Estimated by a model fitted to DFT

Nb2AlC(0001)/SrPd2(100) by ML-predicted r²SCAN+rVV10 -> work of separation 3.36 J/m^2
Ti3AlN(100)/PdAs2(110) by ML-predicted r²SCAN+rVV10 -> work of separation 2.72 J/m^2
AgMg(110) on a TiO2(110) (brookite type) substrate by ML-predicted r²SCAN+rVV10 (remark: this method failed a lab check: a work of adhesion's change between two substrates) -> work of separation 1.32 J/m^2
Mg(0001)/NbC(100) by ML-predicted r²SCAN+rVV10 -> work of separation 1.45 J/m^2
Li3Sb(110)/Ca3SiO(110) by ML-predicted r²SCAN+rVV10 -> work of separation 0.87 J/m^2
NiAl(110) on a TiAl-terminated antiperovskite-structured Ti3AlN(001) substrate by ML-predicted r²SCAN+rVV10 (remark: this method has passed no lab check, and failed one on pairs that react) -> work of separation 3.01 J/m^2
Pt2B(0001)/cubic CdS(110) by ML-predicted r²SCAN+rVV10 (remark: this method failed a lab check: work of separation) -> work of separation 1.59 J/m^2
CaAg(111)/TiSi2(021) [Cmcm] by ML-predicted r²SCAN+rVV10 -> work of separation 1.93 J/m^2
SrCaGe(100)/SrCN2(11-20) by ML-predicted r²SCAN+rVV10 -> work of separation 0.66 J/m^2
Y2BiO2(101)/Ni2Ge(100) by ML-predicted r²SCAN+rVV10 -> work of separation 1.6 J/m^2
Rh(111)/Tl2PtCl6(111) by ML-predicted r²SCAN+rVV10 (remark: this method failed a lab check: work of separation) -> work of separation 1.06 J/m^2
ZnO(10-10)/Lu2WO6(001) by ML-predicted r²SCAN+rVV10 -> work of separation 2.15 J/m^2
TiB2(10-11)/Pt2B(0001) by ML-predicted r²SCAN+rVV10 -> work of separation 3.85 J/m^2
LaZn5(10-10)/MnPd(110) by ML-predicted r²SCAN+rVV10 -> work of separation 2.91 J/m^2
Pm-3m TmAu(110) on I4/mcm Ta2Si(112) by ML-predicted r²SCAN+rVV10 -> work of separation 3.07 J/m^2
PtSn2(111)/rhombohedral Al2O3(0001) by ML-predicted r²SCAN+rVV10 (remark: this method failed a lab check: work of separation) -> work of separation 1.29 J/m^2
Pnma GdGaO3(100) on R-3c InF3(10-14) by ML-predicted r²SCAN+rVV10 -> work of separation 2.82 J/m^2
P63/mmc Li3P(10-10) on F-43m ZnTe(111)A by ML-predicted r²SCAN+rVV10 -> work of separation 0.97 J/m^2
ThRh3(111)/CoGa(110) by ML-predicted r²SCAN+rVV10 -> work of separation 3.47 J/m^2
Pnma Ir3Si4(100) on P4/mmm PdHg(110) by ML-predicted r²SCAN+rVV10 -> work of separation 2.28 J/m^2
P-43m Cu3TaSe4(110) on Fm-3m CeO2(110) by ML-predicted r²SCAN+rVV10 -> work of separation 0.84 J/m^2
LaSb(100)/BaCl2(100) by ML-predicted r²SCAN+rVV10 (remark: this method failed a lab check: work of separation) -> work of separation 0.7 J/m^2
Ta(110)/ScPtSb(110) by ML-predicted r²SCAN+rVV10 (remark: this method failed a lab check: work of separation) -> work of separation 3.54 J/m^2
PtCoO2(0001)/LaB6(111) by ML-predicted r²SCAN+rVV10 -> work of separation 4.87 J/m^2